Q: What does ML-r2SCAN+D3 give for glassy Ga–Si–Te–Se (26 at.% Ga, 6 at.% Si, 6 at.% Te and 62 at.% Se) (remark: a learned potential made the glass)?
A: The formation energy is -0.41 eV/atom.

Task: estimate the ML-r2SCAN+rVV10 with HSE06 band edges result for the Ag(100)/ML MoSe₂ contact (remark: this method failed a lab check).
Answer: electron barrier 0.53 eV